Neural-network predictions for known or invented materials.

ML-r²SCAN gives Na4GeO3 (Cc, No. 9) a m_e* of 1.5 m₀.

ML-r²SCAN predicts that SrCuF6 (P-1) has a m_e* of 7 m₀.

ML-r²SCAN+rVV10 predicts that C5H9NO2PbS (P21) has a m_e* of 1.5 m₀.

ML-r²SCAN gives Sr4Sb2O (P-1) a m_e* of 0.4 m₀.

ML-r²SCAN gives CsCa3Ta3HgAs4O22 (P-31c) a m_e* of 0.8 m₀.

ML-r²SCAN gives SrAl2C2 (P63/mmc, No. 194) a m_e* of 0.4 m₀.

ML-r²SCAN+U gives BaCeV2O8 (P-3m1, No. 164) a m_e* of 26 m₀.

ML-r²SCAN gives Cs2K2OsO4 (C222, No. 21) a m_e* of 12 m₀.

ML-r²SCAN gives LiScGeO4 (P4122, No. 91) a m_e* of 0.6 m₀.

ML-r²SCAN+rVV10 predicts that K8IBr7 (R3) has a m_e* of 0.4 m₀.

ML-r²SCAN gives Fr3RbZn2H8 (P-3m1) a m_e* of 0.5 m₀.

ML-r²SCAN, without spin-orbit coupling, over all directions gives BiMg2GaO6 (Cm) a m_e* of 0.4 m₀.